Approximate values: calculated results with some random noise added.

Going by approximate r2SCAN+rVV10 with HSE06 band edges, the valence-band offset (CdTe minus Ga2Se3) for a cubic CdTe (110)/monoclinic Ga2Se3 (010) junction should be 0.50 eV.
With exchange and correlation described by approximate r²SCAN, the E_b(sol–vac) (attraction positive) for vacancy-mediated vanadium diffusion on the Ti sublattice in hcp titanium (P63/mmc) (remark: The search reached its limit of time before it had tried every likely hop, so a lower path is likelier than usual) is about 0.15 eV.
The approximate r²SCAN highest transition-state energy among solute hops for diffusion of the S(Si)-V(Si) complex in 3C-carborundum (F-43m, net charge 0, unpaired electrons: 2) is about 1.49 eV.
With exchange and correlation described by approximate dielectric-dependent hybrid + SOC, the conduction-band offset (β-Al0.25In0.25Ga1.5O3 minus β-Ga2O3) for β-Ga2O3/β-Al0.25In0.25Ga1.5O3 on β-Al0.25In0.25Ga1.5O3(010) is about 0.11 eV.
Based on approximate r²SCAN, the E_b(sol–vac) (attraction positive) for diffusion of the Co(Au)-V(Au) complex in gold is estimated at -0.04 eV.
Turning to substitutional C on Ge or Si sites at the Si0.75Ge0.25/Si(001) interface (areal density 0.42 × 10¹⁴ cm⁻²) (remark: the alloy is an ordered stand-in), the approximate r²SCAN dopant segregation energy (interface minus Si bulk) amounts to -0.01 eV.
